Surrogate-model predictions

Task: estimate the ML-r2SCAN+rVV10 result for PtSe$_2$(0001) [P-3m1] covered by Ta$_5$B$_6$(010) [Cmmm].
Answer: work of separation 1.15 J/m^2

Task: estimate the ML-r2SCAN+rVV10 result for I-42m V3S(100) on Fm-3m TaC(100).
Answer: work of separation 2.93 J/m^2

Task: estimate the ML-r2SCAN+rVV10 result for SiO$_2$(001) [I-42d] covered by Mo$_3$Te$_4$(10-11) [R-3] (remark: this method failed a lab check: work of separation).
Answer: work of separation 0.83 J/m^2

Q: What does ML-r2SCAN+rVV10 give for BaMoO$_3$(100) [Pm-3m] covered by InTe(100) [Fm-3m]?
A: The work of separation is 1.03 J/m^2.

Task: estimate the ML-r2SCAN+rVV10 result for GaN(110) [F-43m] covered by Ti$_9$Se$_2$(010) [Pbam] (remark: this method failed a lab check: work of separation).
Answer: work of separation 2.2 J/m^2

Task: estimate the ML-r2SCAN+rVV10 result for Gd$_3$GaO$_6$(110) [Cmc2$_1$] covered by ZrSi$_2$(021) [Cmcm] (remark: this method failed a lab check: work of separation).
Answer: work of separation 0.97 J/m^2

Task: estimate the ML-r2SCAN+rVV10 result for In(101) on top of CoO-terminated PtCoO$_2$(01−11) (delafossite type) (remark: this method has passed no lab check, and failed one on pairs that react).
Answer: work of separation 2.05 J/m^2

Task: estimate the ML-r2SCAN+rVV10 result for NdZn(100) [Pm-3m] covered by Ru$_5$Si$_3$(010) [Pbam].
Answer: work of separation 3.72 J/m^2

Task: estimate the ML-r2SCAN+rVV10 result for Mo$_2$C(010) [Pbcn] covered by NbPd$_3$(101) [I4/mmm].
Answer: work of separation 5.6 J/m^2

Q: What does ML-r2SCAN+rVV10 give for Ag(001) on top of HfO$_2$(001) (tetragonal zirconia structure) (remark: this method failed a lab check: a work of adhesion's change between two substrates)?
A: The work of separation is 0.69 J/m^2.

Task: estimate the ML-r2SCAN+rVV10 result for MgAs$_4$(100) [P4$_1$2$_1$2] covered by Bi$_2$MoO$_6$(110) [Pca2$_1$].
Answer: work of separation 0.85 J/m^2

Q: What does ML-r2SCAN+rVV10 give for HfSi(110) [Pnma] covered by LaCd(100) [Pm-3m]?
A: The work of separation is 2.37 J/m^2.

Q: What does ML-r2SCAN+rVV10 give for Ru(0001) on top of CaTiO$_3$(100) (orthorhombic perovskite type) (remark: this method failed a lab check: a work of adhesion's change between two substrates)?
A: The work of separation is 1.2 J/m^2.

Q: What does ML-r2SCAN+rVV10 give for ZnSiO$_3$(110) [C2/c] covered by TaTe$_2$(20-1) [C2/m] (remark: this method failed a lab check: work of separation)?
A: The work of separation is 0.35 J/m^2.

Q: What does ML-r2SCAN+rVV10 give for Ni$_2$B(101) [I4/mcm] covered by Ta$_2$AlC(0001) [P6$_3$/mmc]?
A: The work of separation is 5.37 J/m^2.

Q: What does ML-r2SCAN+rVV10 give for MnAl(001) [P4/mmm] covered by MoO$_2$(101) [P4$_2$/mnm]?
A: The work of separation is 2.88 J/m^2.